Estimated by a model fitted to DFT

When Ge_C bound to a nearest-neighbour C vacancy in rock-salt TaC is calculated with estimated r2SCAN, the rate-limiting migration barrier is 4.28 eV.
We ran ML-estimated r2SCAN on Fe(i) carrying total charge 0 in tetragonal ZrO2 and found that its long-range migration barrier is 1.43 eV.
When W hopping via vacancies in Si (space group Fd-3m) (diamond-cubic, on Si's site, paired with a vacancy of Si, charge +1) is calculated with ML-estimated HSE06, the rate-limiting migration barrier is 2.2 eV.
We ran ML-r2SCAN on diffusing Ru interstitials in the +4 charge state in SiC (4H) and found that its migration enthalpy is 3.09 eV.
We ran ML-estimated r2SCAN on Sb(i)(+5) in GeO2 (space group P3121) (α-quartz) and found that its migration barrier is 1.76 eV.
We ran ML-HSE06 on the P interstitial in the -1 charge state in ZnO (wurtzite) and found that its migration barrier is 1.21 eV.
We ran estimated r2SCAN on Br migration by the interstitial mechanism in ZnTe (space group F-43m) (zinc-blende, charge +1) and found that its migration barrier is 0.68 eV.
When migration of interstitial oxygen in GaN (space group P63mc) (wurtzite, charge -2) is calculated with ML-estimated r2SCAN, the rate-limiting migration barrier is 1.6 eV.
When the I interstitial [-1] in In2O3 (space group Ia-3) (bixbyite) is calculated with surrogate r2SCAN, the kinetic barrier to long-range diffusion is 1.47 eV.
We ran ML-estimated r2SCAN on Ru in interstitial configuration in charge state 0 in HfSiO4 (zircon-type) and found that its diffusion barrier is 1.07 eV.
We ran ML-HSE06 on C(i)^0 in La2O3 (space group P-3m1) (hexagonal) and found that its activation energy for migration is 1.73 eV.
We ran surrogate HSE06 on the interstitial W atom in charge state +6 in Al2O3 (θ-phase) and found that its rate-limiting migration barrier is 2.61 eV.
We ran surrogate r2SCAN on C migration by the vacancy mechanism in Ga2O3 (space group C2/m) (β-phase, on O's site, paired with a vacancy of O, charge -2) and found that its long-range migration barrier is 3.58 eV.
We ran ML-r2SCAN on diffusing Br interstitials [+1] in rhombohedral YOF and found that its kinetic barrier to long-range diffusion is 1.13 eV.
When Br in interstitial configuration in the 0 charge state in diamond is calculated with ML-estimated HSE06, the migration energy is 4.91 eV.
We ran ML-estimated r2SCAN on mobile interstitial Ta carrying total charge 0 in GaSb (space group F-43m) (zinc-blende) and found that its diffusion barrier is 1.42 eV.
We ran surrogate r2SCAN on interstitially diffusing F in NiSi (orthorhombic) and found that its rate-limiting migration barrier is 0.51 eV.
When vanadium interstitial migration in bixbyite Y2O3 (space group Ia-3, cubic) (singly positive) is calculated with ML-r²SCAN, the migration barrier is 1.83 eV.
When Se_Ni with a neighbouring V_Ni in Ni (space group Fm-3m) (fcc) is calculated with surrogate r2SCAN, the long-range migration barrier is 1.28 eV.
We ran estimated r2SCAN on interstitial In in the +3 charge state in Cu2O (cuprite) and found that its migration barrier is 0.58 eV.
We ran ML-estimated r2SCAN on Bi_int^+3 in litharge-type SnO and found that its kinetic barrier to long-range diffusion is 1.01 eV.
When P on interstitial sites in the +1 charge state in zinc-blende ZnSe is calculated with surrogate r2SCAN, the migration barrier is 0.78 eV.
We ran surrogate HSE06 on Be in interstitial configuration carrying total charge +2 in CdTe (zinc-blende) and found that its migration barrier is 0.74 eV.
We ran ML-predicted r2SCAN on the +1 state of interstitially diffusing I in zinc-blende GaAs and found that its migration barrier is 1.18 eV.